Approximate values from a learned model.

tetragonal GaWCo2 (space group I4/mmm, #139) | ML-r²SCAN | elastic constant (C12): 193 GPa
tetragonal La3In2Si4Mo3W3C3 (space group P4/nmm, #129) | ML-r²SCAN | elastic constant (C12): 94 GPa
cubic InNi4Mn (space group F-43m, #216) | ML-r²SCAN | elastic constant (C12): 129 GPa
monoclinic Cu8Ge2Si (space group C2/m, #12) | ML-r²SCAN | elastic constant (C12): 116 GPa
monoclinic RhPd3CoY3Sr2 (space group C2, #5) | ML-r²SCAN | elastic constant (C12): 46 GPa
orthorhombic Pt3AlMn (space group Cmcm, #63) | ML-r²SCAN | elastic constant (C12): 168 GPa
Zr2AgAu4Zn3 (space group P-4m2) | ML-r²SCAN | elastic constant (C12): 119 GPa
CaAgTi2O8 (space group P-1) | ML-r²SCAN | elastic constant (C12): 63 GPa
tetragonal Al2ScMg (space group P4/mmm, #123) | ML-r²SCAN | elastic constant (C12): 44 GPa
orthorhombic Ba3Zr18Co6Sb6Ir2 (space group Pmmn, #59) | ML-r²SCAN | elastic constant (C12): 54 GPa
SrGa2O4 (space group P63) | ML-r²SCAN | elastic constant (C12): 58 GPa
rhombohedral Sb4Te2S (space group R-3m, #166) | ML-r2SCAN+rVV10 | elastic constant (C12): 25 GPa
Nb5Cr4Ni (space group P4/mmm) | ML-r²SCAN | elastic constant (C12): 127 GPa
tetragonal NiMg2Sc2 (space group I4/mmm, #139) | ML-r²SCAN | elastic constant (C12): 22 GPa
monoclinic HgAg2SiSeS3 (space group Cm, #8) | ML-r²SCAN | elastic constant (C12): 37 GPa
AuRu2Ag (space group C2/m) | ML-r²SCAN | elastic constant (C12): 130 GPa
rhombohedral Zn9NbLa2 (space group R-3m, #166) | ML-r²SCAN | elastic constant (C12): 63 GPa
cubic Pt12Mo7Ni4Sc (space group Fm-3m, #225) | ML-r²SCAN | elastic constant (C12): 201 GPa
GaV3(PO4)6 (space group R3) | ML-r2SCAN+U | elastic constant (C12): 30 GPa
orthorhombic Bi2InBa (space group Cmcm, #63) | ML-r2SCAN+rVV10 | elastic constant (C12): 30 GPa
monoclinic YbKP2O7 (space group P21/c, #14) | ML-r²SCAN | elastic constant (C12): 19 GPa
La2YAu2 (space group P4/mbm) | ML-r²SCAN | elastic constant (C12): 60 GPa
monoclinic Fe2Ge3O12 (space group P2/m, #10) | ML-r2SCAN+U | elastic constant (C12): 71 GPa
tetragonal MgLa2CaSe4 (space group P4/mmm, #123) | ML-r2SCAN+rVV10 | elastic constant (C12): 40 GPa
Sr3CuSn3 (space group C2/m) | ML-r²SCAN | elastic constant (C12): 23 GPa
LaRhO3 (space group Pnma) | ML-r²SCAN | elastic constant (C12): 149 GPa
Mg2TeSe (space group R3m) | ML-r2SCAN+rVV10 | elastic constant (C12): 34 GPa
tetragonal Zr7GeO16 (space group P42/nbc, #133) | ML-r²SCAN | elastic constant (C12): 194 GPa
orthorhombic C6H5Cl3S (space group Imm2, #44) | ML-r2SCAN+rVV10 | elastic constant (C12): 8 GPa
rhombohedral Au4PtLa (space group R3m, #160) | ML-r²SCAN | elastic constant (C12): 114 GPa
orthorhombic CoFe2Ta3 (space group Immm, #71) | ML-r²SCAN | elastic constant (C12): 155 GPa
tetragonal MnCoNb4 (space group P4/mcc, #124) | ML-r²SCAN | elastic constant (C12): 137 GPa